Estimates for ideal, clean interfaces

Pm-3m KZnF₃(100) with an I-4 Ni₃P(110) overlayer by ML-predicted r2SCAN+rVV10 (remark: this method failed a lab check: work of separation) => ideal work of separation 0.79 J/m²
R-3m Y₂C(0001) with a C2/m Nb₆C₅(11-1) overlayer by ML-predicted r2SCAN+rVV10 => ideal work of separation 2.88 J/m²
I4/mmm ZrH₂(101) with a Cmcm Nb₂B₃(111) overlayer by ML-predicted r2SCAN+rVV10 => ideal work of separation 2.67 J/m²
P2₁/c NdSe₂(100) with a Pnma SrHfO₃(010) overlayer by ML-predicted r2SCAN+rVV10 => ideal work of separation 1.03 J/m²
P63/mcm Hf5Si3(10-10) on Cmce CoGe2(201) by ML-predicted r2SCAN+rVV10 => ideal work of separation 3.7 J/m²
Im-3m Mo(110) on Fm-3m TbAs(100) by ML-predicted r2SCAN+rVV10 => ideal work of separation 2.56 J/m²
Fd-3m LaRh2(100) on Fdd2 Sr3As4(110) by ML-predicted r2SCAN+rVV10 (remark: this method failed a lab check: work of separation) => ideal work of separation 1.92 J/m²
Ir(111)/BaF₂(110) interface by ML-predicted r2SCAN+rVV10 (remark: this method failed a lab check: a work of adhesion's change between two substrates) => ideal work of separation 0.5 J/m²
F-43m InP(100) with a P6₃/mmc NbSe₂(0001) overlayer by ML-predicted r2SCAN+rVV10 (remark: this method failed a lab check: work of separation) => ideal work of separation 0.48 J/m²
Pm-3m VTc(111) with a P6/mmm HfB₂(0001) overlayer by ML-predicted r2SCAN+rVV10 => ideal work of separation 4.92 J/m²
P6/mmm LaCu₂(10-10) with a Pm-3m ThTe(110) overlayer by ML-predicted r2SCAN+rVV10 => ideal work of separation 2.15 J/m²
Fd-3m Si(100) with a Pnnm Pd₂B(010) overlayer by ML-predicted r2SCAN+rVV10 (remark: this method failed a lab check: work of separation) => ideal work of separation 2.66 J/m²
Fm-3m PtIn₂(110) with a P6₃/mmc Ti(0001) overlayer by ML-predicted r2SCAN+rVV10 => ideal work of separation 3.22 J/m²
Fm-3m LaN(100) with a R-3m Sb(0001) overlayer by ML-predicted r2SCAN+rVV10 (remark: this method failed a lab check: work of separation) => ideal work of separation 0.65 J/m²
Pm-3m NbRh₃(100) with a Fm-3m Fe₃Al(100) overlayer by ML-predicted r2SCAN+rVV10 => ideal work of separation 4.28 J/m²
P4₂/mnm TiO₂(100) with a Fm-3m NaCl(100) overlayer by ML-predicted r2SCAN+rVV10 => ideal work of separation 0.21 J/m²
Fddd BaAu₂P₄(011) with an Imma Ca₃GeO(110) overlayer by ML-predicted r2SCAN+rVV10 => ideal work of separation 1.8 J/m²
Immm Na₂PtO₂(011) with a P4/nmm CuMnAs(001) overlayer by ML-predicted r2SCAN+rVV10 (remark: this method failed a lab check: work of separation) => ideal work of separation 0.86 J/m²
P-3m1 TiSe₂(0001) with a Fddd TiGe₂(010) overlayer by ML-predicted r2SCAN+rVV10 => ideal work of separation 0.63 J/m²
Pm-3m YPt₃(100) with a P6₃/mmc Hf(10-10) overlayer by ML-predicted r2SCAN+rVV10 => ideal work of separation 5.49 J/m²
Im-3m W(111) with a P4/nmm TaMoN(001) overlayer by ML-predicted r2SCAN+rVV10 => ideal work of separation 2.72 J/m²
Fd-3m SrPd2(111) on P-31m PbSb2O6(11-20) by ML-predicted r2SCAN+rVV10 (remark: this method failed a lab check: work of separation) => ideal work of separation 2.14 J/m²
Fm-3m ZrO2(110) on Fm-3m GeTe(110) by ML-predicted r2SCAN+rVV10 => ideal work of separation 0.83 J/m²
Fd-3m LuIr₂(110) with a Pnma Ni₂Si(100) overlayer by ML-predicted r2SCAN+rVV10 => ideal work of separation 4.57 J/m²
Pnma Cr₃C₂(100) with a P6₃/mmc NiAs(10-11) overlayer by ML-predicted r2SCAN+rVV10 => ideal work of separation 3.43 J/m²
P6₃/mmc BN(0001) with a Cmce Ga(001) overlayer by ML-predicted r2SCAN+rVV10 (remark: this method failed a lab check: work of separation) => ideal work of separation 0.37 J/m²
Fm-3m AgBr(100) with an Imm2 Cu₂GeTe₃(010) overlayer by ML-predicted r2SCAN+rVV10 (remark: this method failed a lab check: work of separation) => ideal work of separation 0.37 J/m²
P6₃/mmc MoSe₂(0001) with a F-43m ZnTe(111)B overlayer by ML-predicted r2SCAN+rVV10 => ideal work of separation 0.23 J/m²
Cmcm AgCuS(110) with a P6₃/mmc NbSe₂(0001) overlayer by ML-predicted r2SCAN+rVV10 (remark: this method failed a lab check: work of separation) => ideal work of separation 0.65 J/m²
I-42d CuInS₂(110) with a C2/m Pt₃Si(10-1) overlayer by ML-predicted r2SCAN+rVV10 (remark: this method failed a lab check: work of separation) => ideal work of separation 1.59 J/m²
R-3 ScCl₃(0001) with a Pm-3m HfIr₃(111) overlayer by ML-predicted r2SCAN+rVV10 (remark: this method failed a lab check: work of separation) => ideal work of separation 0.45 J/m²
Fm-3m MgO(100) with a Pm-3m PrHg(110) overlayer by ML-predicted r2SCAN+rVV10 (remark: this method failed a lab check: work of separation) => ideal work of separation 0.61 J/m²